Estimated by a model fitted to DFT

| compound | theory | remark | result |
|---|---|---|---|
| NbIr(101)/Tb(10-11) interface | estimated r2SCAN+rVV10 | - | work per unit area to separate the interface into two free surfaces 3.33 J/m² |
| Co(0001) on HfSi(111) (FeB structure) | estimated r2SCAN+rVV10 | this method has passed no lab check, and failed one on pairs that react | reversible work per unit area to separate the interface into two free surfaces 3.64 J/m² |
| Sc(0001) on Sn-ended Ti2SnC(0001) (211 MAX structure) | estimated r2SCAN+rVV10 | this method has passed no lab check, and failed one on pairs that react | reversible work per unit area to separate the interface into two free surfaces 3.31 J/m² |
| HfRu(110)/TaN(10-10) [P-6m2] interface | estimated r2SCAN+rVV10 | - | work per unit area to separate the interface into two free surfaces 3.18 J/m² |
| P6/mmm BaAg5(0001) on P63/mmc GaSe(0001) | estimated r2SCAN+rVV10 | this method failed a lab check: work of separation | work per unit area to separate the interface into two free surfaces 0.57 J/m² |
| ZnV2O6(201)/RbNdO2(0001) interface | estimated r2SCAN+rVV10 | - | work per unit area to separate the interface into two free surfaces 0.77 J/m² |
| Li3Sb(111)/MgH2(101) interface | estimated r2SCAN+rVV10 | - | work per unit area to separate the interface into two free surfaces 0.58 J/m² |
| BaNb4O6(001)/cubic CuI(100) interface | estimated r2SCAN+rVV10 | this method failed a lab check: work of separation | work per unit area to separate the interface into two free surfaces 0.85 J/m² |
| P63/mmc PdTe(0001) on Pnma SnSe(100) | estimated r2SCAN+rVV10 | this method failed a lab check: work of separation | work per unit area to separate the interface into two free surfaces 0.99 J/m² |
| Pm-3m YMg(100) on Fd-3m ZrMo2(111) | estimated r2SCAN+rVV10 | - | work per unit area to separate the interface into two free surfaces 3.18 J/m² |
| Na(100)/Ta2B(001) interface | estimated r2SCAN+rVV10 | - | work per unit area to separate the interface into two free surfaces 1.25 J/m² |
| P6/mmm ScB2(11-20) on P-3m1 SrMg2As2(10-11) | estimated r2SCAN+rVV10 | this method failed a lab check: work of separation | work per unit area to separate the interface into two free surfaces 1.41 J/m² |
| Ti3SiC2(0001)/TaRu(101) interface | estimated r2SCAN+rVV10 | - | work per unit area to separate the interface into two free surfaces 4.43 J/m² |
| ZrRh3(111)/InGaO3(0001) interface | estimated r2SCAN+rVV10 | this method failed a lab check: work of separation | work per unit area to separate the interface into two free surfaces 2.08 J/m² |
| Ni3Si(100)/NiB(110) interface | estimated r2SCAN+rVV10 | - | work per unit area to separate the interface into two free surfaces 4.28 J/m² |
| Sr3SiO(100)/Ag2BaSnS4(001) interface | estimated r2SCAN+rVV10 | - | work per unit area to separate the interface into two free surfaces 1.42 J/m² |